Np migration by the interstitial mechanism in CdPa2NpO8 (space group I-4m2) (charge: 2, path: the easiest) was studied in ML-r²SCAN on a learned potential's paths, where its barrier height for migration equals 2.1 eV.

Within ML-r²SCAN on a learned potential's paths, Hg migration by the vacancy mechanism in HgGeOSe2 (space group P212121) (charge: 2, path: the easiest) is found to have a barrier height for migration of 0.6 eV.

Gallium interstitial migration in Ga1 Sn1 (space group P6_3/mmc) (path: the easiest) was studied in ML-r²SCAN on a learned potential's paths, where its barrier height for migration equals 0.2 eV.

Phosphorus diffusion via vacancies in niobium phosphide (space group Cmcm) (path: the easiest) was studied in ML-r²SCAN on a learned potential's paths, where its barrier height for migration equals 1.7 eV.

Within ML-r²SCAN on a learned potential's paths, B migration by the interstitial mechanism in BBi (space group P-1) (path: the easiest) is found to have a barrier height for migration of 0.5 eV.

Within ML-r²SCAN on a learned potential's paths, gold diffusion via vacancies in Au1 C2 La1 O6 (space group C2/c) (ion charge: 3, path: the easiest) is found to have a barrier height for migration of 1.1 eV.

Sb migration by the vacancy mechanism in LaHfSbO6 (space group C2) (charge: 3, path: the easiest) was studied in ML-r²SCAN on a learned potential's paths, where its barrier height for migration equals 2.4 eV.

Within ML-r²SCAN on a learned potential's paths, silver diffusion via vacancies in silver gallium oxide (space group R-3m) (ion charge: 1, path: the easiest) is found to have a barrier height for migration of 0.5 eV.

Within ML-r²SCAN on a learned potential's paths, ruthenium diffusion via vacancies in Ir1 Ru7 (space group P-6m2) (path: the easiest) is found to have a barrier height for migration of 2.3 eV.

Beryllium diffusion via vacancies in Ba2 Be1 Sb2 (space group Ibam) (ion charge: 2, path: the easiest) was studied in ML-HSE06 on a learned potential's paths, where its barrier height for migration equals 1.5 eV.

Within ML-r²SCAN on a learned potential's paths, carbon diffusion via vacancies in C3 Si1 Ta6 (space group P2_1/m) (path: the easiest) is found to have a barrier height for migration of 3.3 eV.

Oxygen diffusion via vacancies in N4 O1 Y5 (space group I4/m) (path: the easiest) was studied in ML-r²SCAN on a learned potential's paths, where its barrier height for migration equals 3.4 eV.

Sulfur interstitial migration in potassium thiotellurite (space group P-3) (path: the easiest) was studied in ML-r²SCAN+rVV10 on a learned potential's paths, where its barrier height for migration equals 0.6 eV.

Within ML-r²SCAN on a learned potential's paths, zirconium diffusion via vacancies in C1 Mn2 Si1 Zr1 (space group Cmcm) (path: the easiest) is found to have a barrier height for migration of 3.0 eV.

Oxygen diffusion via vacancies in Ac2 O2 Te1 (space group I4/mmm) (ion charge: -2, path: the easiest) was studied in ML-r²SCAN on a learned potential's paths, where its barrier height for migration equals 1.0 eV.

Within ML-HSE06 on a learned potential's paths, Al migration by the vacancy mechanism in Al5C3N (space group P63mc) (charge: 3, path: the easiest) is found to have a barrier height for migration of 1.4 eV.

Iron diffusion via vacancies in Co1 Fe1 Li4 S4 (space group Cm) (ion charge: 1, path: the easiest) was studied in ML-HSE06 on a learned potential's paths, where its barrier height for migration equals 0.9 eV.

Within ML-r²SCAN on a learned potential's paths, oxygen diffusion via vacancies in Hf1 Mg1 O6 Sr1 Zr1 (space group P-1) (ion charge: -2, path: the easiest) is found to have a barrier height for migration of 0.7 eV.

Rubidium diffusion via vacancies in rubidium tetrachloroplatinate (space group P4/mmm) (ion charge: 1, path: the easiest) was studied in ML-r²SCAN+rVV10 on a learned potential's paths, where its barrier height for migration equals 0.6 eV.

Nitrogen diffusion via vacancies in scandium nitride (space group Fm-3m) (path: the easiest) was studied in ML-r²SCAN on a learned potential's paths, where its barrier height for migration equals 3.5 eV.

Barium interstitial migration in barium metavanadate (space group C2/m) (ion charge: 2, path: the easiest) was studied in ML-r²SCAN on a learned potential's paths, where its barrier height for migration equals 0.8 eV.

Within ML-r²SCAN on a learned potential's paths, Si migration by the vacancy mechanism in Mg2Rh5IrSi2 (space group P4/mbm) (path: the easiest) is found to have a barrier height for migration of 2.0 eV.

Within ML-r²SCAN on a learned potential's paths, niobium interstitial migration in C2 Nb1 Ti3 (space group P6_3/mmc) (path: the easiest) is found to have a barrier height for migration of 0.9 eV.

Al migration by the interstitial mechanism in AlPS3 (space group Pnma) (charge: 3, path: the easiest) was studied in ML-HSE06 on a learned potential's paths, where its barrier height for migration equals 0.9 eV.

Magnesium interstitial migration in Cd3 Mg3 P2 Sb6 (space group C2/c) (ion charge: 2, path: the easiest) was studied in ML-HSE06 on a learned potential's paths, where its barrier height for migration equals 0.6 eV.

Calcium interstitial migration in Al3 Ca3 Ge2 Nb1 O14 (space group P321) (ion charge: 2, path: the easiest) was studied in ML-HSE06 on a learned potential's paths, where its barrier height for migration equals 0.4 eV.

Within ML-r²SCAN on a learned potential's paths, zinc diffusion via vacancies in B3 Eu1 O10 Zn4 (space group Cm) (ion charge: 2, path: the easiest) is found to have a barrier height for migration of 0.7 eV.

Within ML-r²SCAN on a learned potential's paths, copper interstitial migration in Cd1 Cu2 Se3 Si1 Te1 (space group Cm) (ion charge: 1, path: the easiest) is found to have a barrier height for migration of 0.2 eV.

Within ML-r²SCAN on a learned potential's paths, aluminum diffusion via vacancies in Al2 Si1 (space group Pnma) (path: the easiest) is found to have a barrier height for migration of 0.6 eV.

Barium interstitial migration in Al2 Ba3 O6 (space group I4/mmm) (ion charge: 2, path: the easiest) was studied in ML-HSE06 on a learned potential's paths, where its barrier height for migration equals 0.8 eV.

Within ML-HSE06 on a learned potential's paths, calcium diffusion via vacancies in Ca1 In1 O3 (space group P2_1/c) (ion charge: 2, path: the easiest) is found to have a barrier height for migration of 2.0 eV.

Within ML-HSE06 on a learned potential's paths, oxygen diffusion via vacancies in As1 Bi1 O3 (space group P2/c) (ion charge: -2, path: the easiest) is found to have a barrier height for migration of 0.6 eV.